This document contains no calculations or measurements, only machine-learned estimates of what each named method would give. Some random noise has been added.

If ML-r2SCAN is used for one zinc atom in an interstitial position at the plane of contact between Ta$_{2}$AlC and Si(111) (remark: an idealized interface), the resulting minimum segregation energy (interface minus semiconductor interior, at the most favourable site) is -1.28 eV.
ML-r2SCAN puts the segregation energy (final minus initial energy as the dopant leaves the semiconductor interior for the best interface site) for nitrogen substituting for Si at the plane of contact between Pd$_{3}$B and Si(100) (remark: an idealized interface) at about -2.3 eV.
With ML-r2SCAN, the interface segregation energy for beryllium at a site normally held by Si at the ZrSi/Si(110) interface (remark: an idealized interface) is -2.31 eV.
For zinc substituting for Si at the interface between Au and Si(111) (remark: an idealized interface), the minimum segregation energy (interface minus semiconductor interior, at the most favourable site) at the ML-r2SCAN level of theory is about -1.33 eV.
Question: For an interstitial nickel atom in the interfacial region of VIr/Si(111) (remark: an idealized interface), what is the interfacial segregation energy in ML-r2SCAN? Answer: -1.3 eV.
ML-r2SCAN segregation energy (final minus initial energy as the dopant leaves the semiconductor interior for the best interface site) for one magnesium atom in place of a host Si atom at the SiGe(100) face beneath a layer of Sc$_{3}$Si$_{5}$ (AlB2 type with ordered vacancies) (remark: an idealized interface): -1.9 eV.
Note on the ScPt$_{3}$ (relaxed from COD 1523300)/Si(100) heterointerface hosting tin on a host lattice site (remark: an idealized interface): dopant segregation energy with ML-r2SCAN is -0.61 eV.
When the Li_i defect at the Ge(110) face beneath a layer of NbSi$_{2}$ (CrSi2 type) (remark: an idealized interface) is treated with ML-r2SCAN, the segregation energy (final minus initial energy as the dopant leaves the semiconductor interior for the best interface site) is -1.3 eV.
The interfacial segregation energy (energy at the preferred interface site, taking the semiconductor interior as zero) that ML-r2SCAN assigns to Rh$_{2}$Si on Si(110) with chlorine at an interstitial site at the interface (remark: an idealized interface) is -3.41 eV.
When an interface between BaSi$_{6}$ (relaxed from COD 8103027) and Si(100) containing bismuth occupying one Si site (remark: an idealized interface) is treated with ML-r2SCAN, the segregation energy (dopant energy at the best interface site minus that inside the semiconductor) is -1.6 eV.
